formula	symmetry	theory	remark	result
trigonal PtSe$_2$(0001)/monoclinic As$_2$Te$_3$(100) stack	-	ML-r2SCAN+rVV10	this method failed a lab check	interface separation energy 0.27 J/m²
Bi$_3$InPt$_4$(11$\bar{2}$0) surface	P$\bar{6}$m2, No. 187	ML-r²SCAN	-	work function φ 4.41 eV
schafarzikite-type MgSb$_2$O$_4$(110) surface	-	ML-r²SCAN	-	ionization potential (IP) 6.20 eV
largely disordered PbV–amorphous HfO$_2$ interface	-	ML-r²SCAN	a learned potential made the glass; this method failed a lab check	effective metal work function 3.96 eV
amorphous SiO$_2$/HfO$_2$ stack with an oxide layer whose cations are 50% magnesium and 50% strontium at a combined areal density of 10.9×10¹⁴ cm⁻²	-	ML-r²SCAN	a learned potential made the glass; this method failed a lab check; the HfO2 is largely crystalline	threshold voltage shift -0.820 V
Al$_{0.625}$Ga$_{0.375}$As$_{0.5}$Sb$_{0.5}$/In$_{0.1875}$Ga$_{0.8125}$As$_{0.5}$Sb$_{0.5}$ heterostructure, strained to In$_{0.875}$Ga$_{0.125}$As (001)	-	ML-HSE06+SOC	this method failed a lab check	E$_v$(Al$_{0.625}$Ga$_{0.375}$As$_{0.5}$Sb$_{0.5}$) - E$_v$(In$_{0.1875}$Ga$_{0.8125}$As$_{0.5}$Sb$_{0.5}$) -0.25 eV
Ti2Ga3 on O-terminated diamond(111)	-	ML-r2SCAN with HSE06 band edges	this method failed a lab check	Schottky barrier height for electrons 3.42 eV
P63/mmc WSe2(0001) on P6222 NbSi2(0001)	-	ML-r2SCAN+rVV10	this method failed a lab check	interface separation energy 0.74 J/m²